1. 1L-antimonene in contact with NbN(100): ML-r²SCAN+rVV10 unrelaxed separation energy per unit area 1.39 J m-2
2. 1L-TiS3 in contact with Ru(11-20): ML-r²SCAN+rVV10 unrelaxed separation energy per unit area 5.06 J m-2
3. 1L-h-BN in contact with Ni(110): ML-r²SCAN+rVV10 unrelaxed separation energy per unit area 0.89 J m-2
4. monolayer MoSSe (S side down) on Al(100): ML-r²SCAN+rVV10 unrelaxed separation energy per unit area 0.49 J m-2
5. 1L-TiS3 in contact with NiSi2(110): ML-r²SCAN+rVV10 unrelaxed separation energy per unit area 0.56 J m-2
6. monolayer MoSe2 on TaC(100): ML-r²SCAN+rVV10 unrelaxed separation energy per unit area 0.72 J m-2
7. monolayer PdS2 on NbSe2: ML-r²SCAN+rVV10 unrelaxed separation energy per unit area 0.30 J m-2
8. 1L-ZrS2 in contact with IrO2(110): ML-r²SCAN+rVV10 unrelaxed separation energy per unit area 0.37 J m-2
9. 1L-SnSe in contact with Re(10-10): ML-r²SCAN+rVV10 unrelaxed separation energy per unit area 3.33 J m-2
10. monolayer WSi2N4 on RuO2(110): ML-r²SCAN+rVV10 unrelaxed separation energy per unit area 0.41 J m-2
11. 1L-TiS3 in contact with Ir(110): ML-r²SCAN+rVV10 unrelaxed separation energy per unit area 3.06 J m-2
12. 1L-HfS2 in contact with Mo(100): ML-r²SCAN+rVV10 unrelaxed separation energy per unit area 2.70 J m-2
13. 1L-WSSe (S side down) in contact with Sb(01-12): ML-r²SCAN+rVV10 unrelaxed separation energy per unit area 0.35 J m-2
14. monolayer BiOCl on Tl(0001): ML-r²SCAN+rVV10 unrelaxed separation energy per unit area 0.33 J m-2
15. 1L-SnS2 in contact with Re(0001): ML-r²SCAN+rVV10 unrelaxed separation energy per unit area 6.51 J m-2
16. 1L-Bi2Se3 in contact with Ru(10-10): ML-r²SCAN+rVV10 unrelaxed separation energy per unit area 4.36 J m-2
17. 1L-ZrSe2 in contact with Os(0001): ML-r²SCAN+rVV10 unrelaxed separation energy per unit area 1.47 J m-2
18. 1L-MoS2 in contact with Cu(110): ML-r²SCAN+rVV10 unrelaxed separation energy per unit area 1.13 J m-2
19. 1L-WSSe (S side down) in contact with Zn(0001): ML-r²SCAN+rVV10 unrelaxed separation energy per unit area 0.45 J m-2
20. 1L-GeSe in contact with Mo(110): ML-r²SCAN+rVV10 unrelaxed separation energy per unit area 4.15 J m-2
21. 1L-GaSe in contact with ZrSiS: ML-r²SCAN+rVV10 unrelaxed separation energy per unit area 0.27 J m-2
22. 1L-HfS2 in contact with CoSi2(110): ML-r²SCAN+rVV10 unrelaxed separation energy per unit area 0.53 J m-2
23. 1L-ZrS3 in contact with NiSi2(111): ML-r²SCAN+rVV10 unrelaxed separation energy per unit area 0.37 J m-2
24. 1L-ZrSe3 in contact with ZrSiTe: ML-r²SCAN+rVV10 unrelaxed separation energy per unit area 0.33 J m-2
25. 1L-GaTe in contact with Ca2N: ML-r²SCAN+rVV10 unrelaxed separation energy per unit area 1.48 J m-2
26. 1L-HfSe2 in contact with TiTe2: ML-r²SCAN+rVV10 unrelaxed separation energy per unit area 0.26 J m-2
27. 1L-GaTe in contact with PtTe2: ML-r²SCAN+rVV10 unrelaxed separation energy per unit area 0.24 J m-2
28. monolayer h-BN on TaC(100): ML-r²SCAN+rVV10 unrelaxed separation energy per unit area 0.42 J m-2
29. monolayer GeS on Sn(101): ML-r²SCAN+rVV10 unrelaxed separation energy per unit area 0.46 J m-2
30. 1L-GaTe in contact with Sn(101): ML-r²SCAN+rVV10 unrelaxed separation energy per unit area 0.30 J m-2
31. 1L-SnS2 in contact with Fe(100): ML-r²SCAN+rVV10 unrelaxed separation energy per unit area 6.15 J m-2
32. 1L-PdS2 in contact with PtTe: ML-r²SCAN+rVV10 unrelaxed separation energy per unit area 0.32 J m-2